Machine-learning estimates for known or invented materials:

ML-r²SCAN with HSE06 band edges run on BaZrN₂ (#129), vanadium substituting for Zr, in the growth that favours it most (remark: further charges may be stable) finished: energy of defect formation with the Fermi level at the gap centre = 0.71 eV
ML-r²SCAN with HSE06 band edges run on Ga₂O₃ (#167), Li in an interstitial position, in the growth that favours it most (remark: further charges may be stable) finished: energy of defect formation with the Fermi level at the gap centre = 0.70 eV
ML-r²SCAN with HSE06 band edges run on BiNbO4 (I41/amd), N on O's site, in the growth that favours it most (remark: further charges may be stable) finished: energy of defect formation with the Fermi level at the gap centre = 2.41 eV
ML-r²SCAN with HSE06 band edges run on Bi₂O₂(SO₄) (#15), Sb substituting for Bi, in the growth that favours it most (remark: further charges may be stable) finished: energy of defect formation with the Fermi level at the gap centre = 0.37 eV
ML-r²SCAN with HSE06 band edges run on MgHgSi2P4 (I-4), La on Hg's site, in the growth that favours it most (remark: further charges may be stable) finished: energy of defect formation with the Fermi level at the gap centre = 1.94 eV
ML-r²SCAN with HSE06 band edges run on CsAg (P213), As on Cs's site, in the growth that favours it most (remark: further charges may be stable) finished: energy of defect formation with the Fermi level at the gap centre = 1.55 eV
ML-r²SCAN with HSE06 band edges run on La₂MnScS₆ (#14), Mg substituting for Mn, in the growth that favours it most (remark: further charges may be stable) finished: energy of defect formation with the Fermi level at the gap centre = 0.41 eV
an ML model of the study of a defect (r²SCAN, against HSE06's band edges, with one trapped carrier's self-interaction removed) run on Cu2WS7 (Cm), Sb on S's site (remark: further charges may be stable) finished: defect formation energy at mid-gap under the most favorable growth conditions = 1.78 eV
ML-r²SCAN+rVV10 with HSE06 band edges run on Rb₂Se₂ (#189), P substituting for Se, in the growth that favours it most (remark: further charges may be stable) finished: energy of defect formation with the Fermi level at the gap centre = 2.49 eV
ML-r²SCAN with HSE06 band edges run on SrSnO₃ (#62), Al substituting for Sn, in the growth that favours it most (remark: further charges may be stable) finished: energy of defect formation with the Fermi level at the gap centre = 1.08 eV
ML-r²SCAN+rVV10 with HSE06 band edges run on GdLuS3 (Cmcm), interstitial Gd, in the growth that favours it most (remark: further charges may be stable) finished: energy of defect formation with the Fermi level at the gap centre = 1.35 eV
ML-r²SCAN with HSE06 band edges run on InSbO4 (P21/c), Fe on In's site, in the growth that favours it most (remark: further charges may be stable) finished: energy of defect formation with the Fermi level at the gap centre = 0.35 eV